Machine-learning estimates, not calculations

ML-estimated r2SCAN+rVV10 predicts that a R-3m RbTmO2 (10-14)/I4_1/a SrMoO4 (112) junction has a work of separation of 0.79 J/m². ML-estimated r2SCAN+rVV10 predicts that a R-3m MgB9N (0001)/Cmc2_1 Mg2PN3 (100) junction has a work of separation of 1.38 J/m². ML-estimated r2SCAN+rVV10 predicts that an I4/mmm TiAl3 (112)/P4/nmm WO3 (001) junction (remark: this method failed a lab check: work of separation) has a work of separation of 2.14 J/m². ML-estimated r2SCAN+rVV10 gives Pm-3m LaPb3(110) on Fm-3m Ir(100) a work of separation of 3.47 J/m². ML-estimated r2SCAN+rVV10 gives a P6_3/mmc Be (10-10)/P-4m2 Ga2AsP (112) [zincblende (110)] junction (remark: this method failed a lab check: work of separation) a work of separation of 1.48 J/m². ML-estimated r2SCAN+rVV10 predicts that Pnma ZrGe(110) on F-43m SiGe(110) (remark: this method failed a lab check: work of separation) has a work of separation of 2.12 J/m². ML-estimated r2SCAN+rVV10 gives a Fm-3m HoTe (100)/F-43m ThNiSn (100) junction (remark: this method failed a lab check: work of separation) a work of separation of 1.42 J/m². ML-estimated r2SCAN+rVV10 predicts that a R-3 NiTiO3 (10-11)/P2/c MgWO4 (010) junction has a work of separation of 0.95 J/m². ML-estimated r2SCAN+rVV10 predicts that a Pm-3m SrMg (111)/P6_3/mcm Mn5Ge3 (10-10) junction has a work of separation of 1.92 J/m². ML-estimated r2SCAN+rVV10 gives a P6_3/mmc Ru (10-10)/P-3m1 MgO2H2 (0001) junction (remark: this method failed a lab check: work of separation) a work of separation of 0.55 J/m². ML-estimated r2SCAN+rVV10 predicts that a P6/mmm YGa2 (10-11)/I-42d AgInS2 (110) junction (remark: this method failed a lab check: work of separation) has a work of separation of 1.48 J/m². ML-estimated r2SCAN+rVV10 predicts that a Fddd TiSi2 (010)/I4/mmm In (110) junction has a work of separation of 1.58 J/m². ML-estimated r2SCAN+rVV10 predicts that a Pm-3m ScPd3 (100)/P6_3mc MoN (10-10) junction has a work of separation of 3.67 J/m². ML-estimated r2SCAN+rVV10 gives a Pm-3m TiRu (110)/P-6m2 TaN (10-10) junction a work of separation of 3.64 J/m². ML-estimated r2SCAN+rVV10 predicts that a F-43m VFeSb (110)/Fm-3m CaSe (100) junction has a work of separation of 0.87 J/m². ML-estimated r2SCAN+rVV10 gives Pb(111) on C(110) (diamond structure) (remark: this method failed its lab check) a work of separation of 2.14 J/m². ML-estimated r2SCAN+rVV10 gives a P2_1/m Ta2Se3 (10-1)/P2/c ScNbO4 (010) junction (remark: this method failed a lab check: work of separation) a work of separation of 0.34 J/m². ML-estimated r2SCAN+rVV10 predicts that a R-3m Bi (0001)/Cmcm AgCuS (001) junction (remark: this method failed a lab check: work of separation) has a work of separation of 0.6 J/m². ML-estimated r2SCAN+rVV10 predicts that a P4_2/mnm Bi2MgO6 (100)/P4_2/mnm ZnSb2O6 (100) junction has a work of separation of 2.95 J/m². ML-estimated r2SCAN+rVV10 gives a Pm-3n V3Ge (100)/Fm-3m TbAs (100) junction a work of separation of 2.17 J/m². ML-estimated r2SCAN+rVV10 predicts that a Pm-3m Ti3AlC (111)/Fm-3m ThGe (100) junction has a work of separation of 2.76 J/m². ML-estimated r2SCAN+rVV10 predicts that a P2_13 RuSi (110)/Fm-3m RbCl (100) junction has a work of separation of 0.33 J/m². ML-estimated r2SCAN+rVV10 predicts that a R-3 MnTiO3 (0001)/P-3m1 Mg3Sb2 (0001) junction has a work of separation of 1.44 J/m². ML-estimated r2SCAN+rVV10 predicts that Pm-3m Ni3Si(111) on Cmcm Ca3VN3(010) (remark: this method failed a lab check: work of separation) has a work of separation of 1.37 J/m².